Calculated results with some random noise added

approximate HSE06 gives Ba on Hf's site next to Nb on Hf's site in monoclinic HfO2 a binding energy for Ba_Hf(-2) + Nb_Hf(+1) → Ba_Hf–Nb_Hf(-1) of 0.61 eV.
approximate HSE06 predicts that Mg on Al's site next to Y on Al's site in α-Al2O3 (space group R-3c) has a binding energy (positive if they attract) (Mg_Al(0) + Y_Al(0) → Mg_Al–Y_Al(0)) of 0.3 eV.
approximate HSE06 predicts that a nearest-neighbor pair of a nitrogen interstitial and aluminum in place of one gallium atom in wurtzite GaN (space group P63mc) has a binding energy (positive if they attract) (Al_Ga(0) + N_i(+1) → Al_Ga–N_i(+1)) of 0.54 eV.
approximate HSE06 gives a complex of a La_Zr substitution and a W_Hf substitution in HfZrO4 (space group Pc) (an ordered alloy) (remark: some electrons of La_Zr–W_Hf(-4) may be the host's own; some electrons of W_Hf(-3) may be the host's own) a pair binding energy at total charge -4 of -0.64 eV.
approximate HSE06 predicts that the Hf_Si-F_i pair in α-quartz SiO2 (remark: the host may rearrange around Hf_Si–F_i(0); Hf_Si–F_i can rearrange into a lower defect; F_i can rearrange into a lower defect) has a neutral binding energy of 1.2 eV.
approximate HSE06 predicts that the Al_Si-Ti_Si complex in 4H-SiC has a binding energy (Fermi level at the conduction band's bottom) of -0.08 eV.
approximate HSE06 gives Y substituting for Zr beside a Si atom occupying a Zr site in baddeleyite (ZrO2) (remark: some electrons of Si_Zr–Y_Zr(-3) may be the host's own; some electrons of Si_Zr(-2) may be the host's own) a complex binding energy for total charge -3 of 0.26 eV.